Provenance: each value below was estimated by a machine-learned model emulating the named method, and none was calculated or measured. Some random noise has been added.

ML-predicted r2SCAN+rVV10 | BiOCl(001) (matlockite structure) coated with Bi(0001), with 7.4 Zr atoms per square nanometre at the boundary (remark: this method failed a lab check: a work of adhesion's change between two substrates) | work of separation (relaxed, with the impurity staying on whichever surface gives the lower energy) | about 0.3 J/m2
Next is MoB2(01-12) (rhombohedral MoB2 structure) covered first with 1.33 ML of Cl and then with Tl(0001) (remark: this method has passed no lab check, and failed one on pairs that react), where ML-predicted r2SCAN+rVV10 puts the relaxed work of separation (cost per unit area of detaching the film, with the impurity on the more favourable face) at 1.26 J/m2.
The ML-predicted r2SCAN+rVV10 number for the relaxed work of separation of an interface holding Cr impurities at 1.1e15 cm⁻² between Rh(001) and orthorhombic perovskite-type CaTiO3(100) (remark: this method failed a lab check: a work of adhesion's change between two substrates) is about 2.2 J/m².
As for scheelite-type LiYF4(101) covered first with B impurities at 4.4e14 cm⁻² and then with Nb(110) (remark: this method failed a lab check: a work of adhesion's change between two substrates), the interfacial work of separation with ML-predicted r2SCAN+rVV10 comes out at 0.7 J/m2.
With the ML-predicted r2SCAN functional, the film-substrate work of separation (including relaxation, with the impurity remaining on the surface where it is more stable) for the CuAu(101)/TiSi(210) (FeB structure) stack with H at an areal density of 10.3 nm^-2 between the layers (remark: not checked against measurements) works out to about 1.60 J/m2.
According to ML-predicted r2SCAN, the relaxed work of separation (cost per unit area of detaching the film, with the impurity on the more favourable face) for In(101) on V-ended aluminium diboride-type VB2(0001) with a sheet density of 4.3e14 C atoms per cm² between them (remark: not checked against measurements) equals about 1.8 J/m².
